Learned estimates of DFT results for known or invented materials

BaAs2S2Se6 in P1 by ML-r2SCAN with spin–orbit coupling => spin-splitting strength α in the conduction band 0.174 eV Å
PaNaF6 in P1 by ML-r2SCAN with spin–orbit coupling => spin-splitting strength α in the conduction band 0.104 eV Å
Sr8Sb4H2O in I4/mmm by ML-r2SCAN with spin–orbit coupling => spin-splitting strength α in the conduction band 0.000 eV Å
CuC5Rh2H5I in P-1 by ML-r2SCAN with spin–orbit coupling => spin-splitting strength α in the conduction band 0.000 eV Å
(C10H6)(C8H4N2) in P-1 by ML-r2SCAN with spin–orbit coupling => spin-splitting strength α in the conduction band 0.000 eV Å
Ba3As14 in R-3m by ML-r2SCAN with spin–orbit coupling => spin-splitting strength α in the conduction band 0.000 eV Å
KScUO10P2 in P2/c by ML-r2SCAN with spin–orbit coupling => spin-splitting strength α in the conduction band 0.000 eV Å
C8H6F2LiBr2O5 in P-1 by ML-r2SCAN with spin–orbit coupling => spin-splitting strength α in the conduction band 0.000 eV Å
PdSb4O6 in Fd-3m by ML-r2SCAN with spin–orbit coupling => spin-splitting strength α in the conduction band 0.000 eV Å
MoLuO4Cl in P-1 by ML-r2SCAN with spin–orbit coupling => spin-splitting strength α in the conduction band 0.000 eV Å
Ca2ScGaS5 in Cmc21 by ML-r2SCAN with spin–orbit coupling => spin-splitting strength α in the conduction band 0.076 eV Å
MgRa2TeO6 in Fm-3m by ML-r2SCAN with spin–orbit coupling => spin-splitting strength α in the conduction band 0.000 eV Å
C7H16N2O4S in P-1 by ML-r2SCAN with spin–orbit coupling => spin-splitting strength α in the conduction band 0.000 eV Å
LiCd2S2O7H in P21/c by ML-r2SCAN with spin–orbit coupling => spin-splitting strength α in the conduction band 0.000 eV Å
Hg4Ag3FrF12 in P21212 by ML-r2SCAN with spin–orbit coupling => spin-splitting strength α in the conduction band 0.071 eV Å
C6H8Cl2N2U in Pnnm by ML-r2SCAN with spin–orbit coupling => spin-splitting strength α in the conduction band 0.000 eV Å
Ge2P2H9C4O3 in C2/c by ML-r2SCAN with spin–orbit coupling => spin-splitting strength α in the conduction band 0.000 eV Å
ScLiKCl5 in C2/c by ML-r2SCAN with spin–orbit coupling => spin-splitting strength α in the conduction band 0.000 eV Å
lanthanum zinc titanate in C2/m by ML-r2SCAN with spin–orbit coupling => spin-splitting strength α in the conduction band 0.000 eV Å
La8Te8SeS3 in P-3m1 by ML-r2SCAN with spin–orbit coupling => spin-splitting strength α in the conduction band 0.000 eV Å
Cs2K2HgSb2 in C2 by ML-r2SCAN with spin–orbit coupling => spin-splitting strength α in the conduction band 0.138 eV Å
Rb6I5Br in C2/m by ML-r2SCAN with spin–orbit coupling => spin-splitting strength α in the conduction band 0.000 eV Å
Ag3TaTeSe2S in Cm by ML-r2SCAN with spin–orbit coupling => spin-splitting strength α in the conduction band 0.302 eV Å
pentalithium aluminate in Pbca by ML-r2SCAN with spin–orbit coupling => spin-splitting strength α in the conduction band 0.000 eV Å
C10H8Se2O2S in P-1 by ML-r2SCAN with spin–orbit coupling => spin-splitting strength α in the conduction band 0.000 eV Å
gamma-copper divanadate by ML-r2SCAN with spin–orbit coupling => spin-splitting strength α in the conduction band 0.000 eV Å
KRbCsBr3 in Cmcm by ML-r2SCAN with spin–orbit coupling => spin-splitting strength α in the conduction band 0.000 eV Å
Hg2Na3PS6 in C2/m by ML-r2SCAN with spin–orbit coupling => spin-splitting strength α in the conduction band 0.000 eV Å
cadmium pyrovanadate in Pmn21 by ML-r2SCAN with spin–orbit coupling => spin-splitting strength α in the conduction band 0.060 eV Å
Rb4ClBr3 in Cmmm by ML-r2SCAN with spin–orbit coupling => spin-splitting strength α in the conduction band 0.000 eV Å
Cs2PdI2Br2 in Pmm2 by ML-r2SCAN with spin–orbit coupling => spin-splitting strength α in the conduction band 0.071 eV Å
LiRbTlI3 in Cmcm by ML-r2SCAN with spin–orbit coupling => spin-splitting strength α in the conduction band 0.000 eV Å